## ThMo4Ge2 (Pnnm)
ML-r2SCAN meta-GGA results
ΔH_f: -0.29 eV/atom

## Al0.5Ga0.5As0.75P0.25/Al0.1875Ga0.8125As on GaAs(110)
ML-HSE06 with spin–orbit coupling results
remark: this method failed a lab check
valence-band offset (Al0.5Ga0.5As0.75P0.25 minus Al0.1875Ga0.8125As): -0.27 eV

## glassy 39ZnO–38SiO2–23ZrO2 (mol%)
ML-r²SCAN+rVV10 results
remark: a learned potential made the glass
E: 90 GPa

## double-layer PtI2
ML-r²SCAN+rVV10 results
remark: this method failed a lab check
energy per unit area required to separate the layers: 0.313 J m-2

## B2 Co1 Zr1 (Pnma, #62)
ML-r2SCAN meta-GGA results
estimated E_gap: 0.00 eV

## (221)-oriented B2 Co2 La1 N17 Y14 surface (Cmmm, #65)
ML-r2SCAN meta-GGA results
electron work function: 2.33 eV

## In (101) on BaWO4 (101)
ML-r²SCAN+rVV10 results
remark: this method failed a lab check
reversible work per unit area to separate the interface into two free surfaces: 0.40 J m-2

## amorphous Si94H6 at 2.391 g/cm³
ML-r2SCAN meta-GGA results
remark: a learned potential made the glass
ε(0): 16.8

## Co7 Zn3 (I4/mmm, #139)
ML-r2SCAN meta-GGA results
estimated E_gap: 0.00 eV

## Ca3 Fe2 H12 Sr1 (P1, #1), temperature: 300
ML-r2SCAN meta-GGA results
κ_L (avg., isotopically pure, 300 K, r2SCAN-BTE): 5.3 W/(m K)

## Ca1 Mn2 O12 Sr3 Zr2 (Fm-3m, #225)
ML-r2SCAN meta-GGA results
ε_s: 39.4

## glassy Si19Sb9Te72
ML-r²SCAN+D3 results
remark: a learned potential made the glass
formation energy: 0.03 eV/atom

## amorphous Si68Al32 oxynitride with 33% N
ML-r²SCAN with HSE06's shift results
remark: a learned potential made the glass; this method failed a lab check
estimated Tauc gap: 5.50 eV

## Ac6 La2 O22 Ti5 (P-1, #2)
ML-r2SCAN meta-GGA results
K_0: 147 GPa

## EuSi2 on Si(110), with segregated Sc
ML-r²SCAN with HSE06 band edges results
remark: this method failed a lab check
electron injection barrier: 0.43 eV

## YPd6Ge4 (P-6m2)
ML-r2SCAN meta-GGA results
ΔH_f: -0.68 eV/atom